Estimated by a model fitted to DFT

When the CuAl2(101) (I4/mcm)/ScAlN2(100) (Pmc21) [wurtzite (11-20)] interface is calculated with ML-predicted r2SCAN+rVV10 (remark: this method failed a lab check: work of separation), the work of separation is 1.95 J/m². When the Sr(0001) (P63/mmc)/IrO2(101) (P42/mnm) interface is calculated with ML-predicted r2SCAN+rVV10, the work of separation is 3.15 J/m².